Estimates, from a fitted model

ML-estimated total thermal conductivity [W/(m K)]:
Na$_{3}$TaS$_{4}$ (sodium tetrathiotantalate) (I-43m, no. 217): 1.09
Cu$_{3}$NbS$_{3.86}$Se$_{0.14}$: 3.64
LiCrAs: 5.9
LiY$_{0.9}$Lu$_{0.1}$F$_{4}$: 4.90
Cs$_{4}$Pb$_{0.92}$Ge$_{0.08}$Cl$_{6}$: 0.305
Sm$_{2}$Si$_{2}$Se$_{7}$: 0.87
Mn2GeH4O6 (Pca21): 2.46
CaCuC (P63mc): 6.2
Bi$_{2}$Cd$_{2}$Eu (P-3m1, no. 164): 1.62
Mn3ZnGeAs4: 3.66
PrOBS$_{2}$: 1.79
KSbTe$_{2}$: 0.80
Li2HgO2: 4.37
SnVS$_{3}$: 1.69
InBa$_{3}$P$_{3}$: 1.06
Fe$_{2}$SeO$_{6}$: 7.5
Na3IF2: 2.20
PtGeTe$_{3}$ (R-3, no. 148): 1.70
Zr$_{4}$Sr$_{3}$P$_{2}$O$_{16}$: 1.85
KLi3Se2: 3.33
Sr2Ca3(AsO)2: 1.99
Tb$_{4}$MnSiRu$_{4}$O$_{17}$: 2.66
Ge$_{2}$Te$_{6}$Mn$_{3}$: 1.60
Cs2.76Rb0.24O: 0.72